Approximate values from a learned model for materials that may not exist (not simulated directly)

ML-DFT (r2SCAN) run on Tl6Ge2O7 [#147], (10-10) surface finished: VBM depth below vacuum = 4.94 eV
ML-r2SCAN+rVV10 run on LiBe4BN4 [#166], (0001) surface finished: VBM depth below vacuum = 3.36 eV
ML-r2SCAN+rVV10 run on BaAuGaSe3 [#124], (1 1 0) surface finished: VBM depth below vacuum = 4.24 eV
ML-DFT (r2SCAN) run on NaBaMgGeN3 [C2/m], (110) surface finished: VBM depth below vacuum = 2.48 eV
ML-r2SCAN+rVV10 run on CdBe2S3 [Fdd2], (100) surface finished: VBM depth below vacuum = 6.59 eV
ML-r2SCAN+rVV10 run on RbBaPdTaO6 [Pnnm], (103) surface finished: VBM depth below vacuum = 5.35 eV
ML-DFT (r2SCAN) run on BaSrCu2S3 [#5], (1 0 -1) surface finished: VBM depth below vacuum = 3.95 eV
ML-DFT (r2SCAN) run on MgInS2 [P21/m], (11-1) surface finished: VBM depth below vacuum = 5.15 eV